Output of a DFT surrogate for known or invented materials (not first-principles results):

- orthorhombic LaY2Sb6 (041) [Cmcm]: ML-r2SCAN work function φ 4.31 eV
- Zr2WO4 [I4/mmm]: ML-PBEsol + SOC electron-phonon resistivity at 300 K 33.7 μΩ·cm
- BAsO4(100) on top of cubic GaN(110): ML-r2SCAN+rVV10 (remark: this method failed a lab check) work of separation 1.04 J m-2
- tetragonal Tl2OBr4 [I4/mmm]: ML-HSE06, on the structure from HSEsol optical dielectric constant ε∞ calculated with HSE06 4.48
- triclinic Cs13Pb2 (1-10) [P-1]: ML-r2SCAN surface energy σ 0.08 J m-2
- tetragonal Cs2La4O4Te3 [I4/mmm], neutral La monovacancy (VLa), La-rich: ML-r2SCAN E_f 9.07 eV
- monolayer ZrNCl on As(01-12): ML-r2SCAN+rVV10 work of adhesion W_adh for rigid separation 0.27 J m-2
- trigonal CeTe2 [P-3m1]: ML-rev-vdW-DF2 formation enthalpy -1.09 eV atom⁻¹